Estimates for ideal, clean interfaces

| crystal | method | remark | result |
|---|---|---|---|
| Pm-3m Po(100) on Cmcm Ca3VN3(001) | surrogate r2SCAN+rVV10 | this method failed a lab check: work of separation | interface separation energy 1.29 J/m² |
| MgAu(110) on ZrSi2(010) | surrogate r2SCAN+rVV10 | - | interface separation energy 2.2 J/m² |
| LaCuO3(10-14) on TiAl(101) | surrogate r2SCAN+rVV10 | - | interface separation energy 5.86 J/m² |
| Au(001) bonded to Ti2N(111) (anti-rutile type) | surrogate r2SCAN+rVV10 | this method has passed no lab check, and failed one on pairs that react | work of interfacial separation per unit area 2.86 J/m² |